Approximate values from a learned model for materials that may not exist

We ran ML-r2SCAN meta-GGA on AgMg3Ca2S4 (P-3m1, No. 164) and found that its cohesive energy is 3.96 eV/atom.

We ran ML-r²SCAN+rVV10 on ULuCsS5 (Cmcm, No. 63) and found that its cohesive energy is 5.14 eV/atom.

We ran ML-r2SCAN meta-GGA on Nb7Si12 (R-3, No. 148) and found that its cohesive energy is 5.82 eV/atom.

We ran ML-r2SCAN meta-GGA on Ta7Sn3 (C2/m, No. 12) and found that its cohesive energy is 6.59 eV/atom.

We ran ML-r2SCAN meta-GGA on Tc2V7TiP9C (P4mm, No. 99) and found that its cohesive energy is 5.21 eV/atom.

We ran ML-r2SCAN meta-GGA on ordered NiGe2.5Si0.5La (P4/mbm, No. 127) and found that its cohesive energy is 4.67 eV/atom.

We ran ML-r²SCAN+rVV10 on ZrFe4As4 (P-3m1) and found that its cohesive energy is 4.57 eV/atom.

We ran ML-r2SCAN meta-GGA on YNb3C3 (P42/mnm) and found that its cohesive energy is 7.23 eV/atom.

We ran ML-r2SCAN meta-GGA on YInCo2Ni2Sn4 (I-4m2) and found that its cohesive energy is 4.00 eV/atom.

We ran ML-r²SCAN+rVV10 on Ta3NaTe6 (P6_3/mcm, No. 193) and found that its cohesive energy is 4.60 eV/atom.

When Al3CdSi2SnAs6 (P-1) is calculated with ML-r²SCAN+rVV10, the cohesive energy is 3.67 eV/atom.

When SnFeP2O8 (C2/m, No. 12) is calculated with ML-r2SCAN meta-GGA, the cohesive energy is 5.26 eV/atom.